Output of a DFT surrogate

When K3Co(CN)6 (P21/c) is calculated with ML-DFT-HSE06, the electronic permittivity is 2.27.

We ran ML-PBEsol+U on magnesium barium fluoride (MgBaF₆) (#148) and found that its static dielectric constant is 10.8.

We ran ML-r²SCAN+rVV10 with HSE06 band edges on Zr (0001) bonded to Ti-terminated CaTiO₃ (010) and found that its electron barrier is 0.18 eV.

When a (130)-oriented surface of rubidium lithium neptunium selenide (Rb₂Li₂NpSe₄) (#12) is calculated with ML-r²SCAN+rVV10, the ionization potential is 4.25 eV.

We ran ML-r²SCAN+rVV10 on amorphous Sn18Se56S26 (remark: a learned potential made the glass) and found that its Young's modulus is 14.7 GPa.

We ran ML-r²SCAN with HSE06 band edges on HfNi₂Si₂ in contact with Ge (110) (remark: this method failed a lab check) and found that its electron barrier is 0.55 eV.

When the (321) surface of Cr8Mn (I4/mmm) is calculated with an ML model of the study of adsorption in HSE06+D4 (starting from r²SCAN+rVV10's structures), the adsorption energy of O by HSE06+D4 is -2.09 eV.

When a (102)-oriented surface of lithium magnesium indium telluride (LiMg₂InTe₄) (#121) is calculated with ML-DFT-r2SCAN, the ionization potential is 5.77 eV.

When substitutional Br on the O site in silver aluminum oxide (AgAlO₂) (#33) is calculated with ML-r²SCAN with HSE06 band edges (remark: further charges may be stable), the transition level above valence band (+1/0) is 2.35 eV.

We ran ML-DFT-r2SCAN on Ca4Mn5Cu2Sn2Ge2As5 (Fmm2) and found that its resistivity at 300 K is 110 μΩ cm.

We ran ML-r²SCAN+rVV10 with HSE06 band edges on rhombohedral CuAlO₂ (01-12) on top of InP (110), fit 2 and found that its valence offset (film less substrate) is -0.54 eV.

When substitutional Pd on the P site in LaSi₂P₆ (#36) is calculated with ML-r²SCAN with HSE06 band edges (remark: further charges may be stable), the transition level above valence band (0/-1) is 0.73 eV.